Surrogate-model predictions for real and hypothetical materials.

We ran ML-r2SCAN with HSE06 band edges on the MgIr₂/InGaP₂(001) contact (remark: this method failed a lab check) and found that its n-type Schottky barrier is 0.72 eV. We ran ML-DFT-r2SCAN on a neutral Zn vacancy in Ca3ZnO (Pm-3m) (Zn-rich) and found that its defect formation energy is 0.91 eV. We ran ML-HSE06+SOC on the CdS₀.₃₇₅Se₀.₅₆₂₅Te₀.₀₆₂₅/ZnTe heterojunction grown on Zn₀.₈₇₅Mg₀.₁₂₅Te(001) (remark: this method failed a lab check) and found that its E_v(CdS₀.₃₇₅Se₀.₅₆₂₅Te₀.₀₆₂₅) - E_v(ZnTe) is -0.76 eV. We ran ML-r2SCAN+rVV10 on amorphous Ge27As10Se41Te22 (remark: a learned potential made the glass) and found that its volumetric mass density is 4.67 g/cm^3.